ML-r2SCAN gives Sr$_{4}$Te$_{3}$ (space group #220) a formation energy of -1.65 eV per atom.

ML-r2SCAN predicts that ZrPt6Zn5 (space group Cmmm) has a plasma frequency of 5.09 eV.

ML-r²SCAN+rVV10 gives a-Hf–Ta–Zr–Al–O (23.9 at.% Hf, 4.58 at.% Ta, 3.27 at.% Zr, 0.98 at.% Al and 67.27 at.% O) (remark: a learned potential made the glass) a Young's modulus of 143 GPa.

ML-r²SCAN+rVV10 with HSE06 band edges predicts that ZrNCl monolayer supported on Cd(0001) (remark: this method failed a lab check) has an electron barrier of 0.12 eV.

ML-r2SCAN gives LAO (LaAlO$_{3}$) (space group #63) (at 300 K) an isotopically pure lattice thermal conductivity of 4.3 W/(m K).

ML-r²SCAN+rVV10 with HSE06 band edges predicts that monolayer GaTe on VS2 (remark: this method failed a lab check) has an electron barrier of 1.61 eV.

ML-r²SCAN+U predicts that nickel(II) nitrate (Ni(NO$_{3}$)$_{2}$) (space group #14) (at 300 K) has an isotopically pure lattice thermal conductivity of 2.56 W/(m K).

ML-r²SCAN+rVV10 gives a neutral S vacancy in Bi4ZnS7 (space group P-3m1) (S-rich) a formation energy of 1.62 eV.

an ML model of a dielectric-dependent hybrid with spin–orbit coupling gives the SrHf$_{0.5}$Sn$_{0.5}$O$_{3}$–YAl$_{0.25}$In$_{0.75}$O$_{3}$ heterointerface, (001) orientation, at the in-plane lattice constant of SmScO$_{3}$ (remark: this method failed a lab check) a hole barrier from the first layer into the second of -0.83 eV.

ML-r²SCAN+rVV10 with HSE06 band edges gives a LiBr(100)/BaSnO$_{3}$(110) junction a valence offset (film less substrate) of 0.85 eV.

ML-HSE06 with spin–orbit coupling gives the InAs–ZnSe$_{0.0625}$Te$_{0.9375}$ heterointerface, (001) orientation, at the in-plane lattice constant of InAs$_{0.1875}$P$_{0.8125}$ (remark: this method failed a lab check) a hole barrier from the first layer into the second of 0.09 eV.

ML-r²SCAN+rVV10 gives amorphous P93La7 oxynitride with 50% N (remark: a learned potential made the glass) a formation energy of -1.60 eV/atom.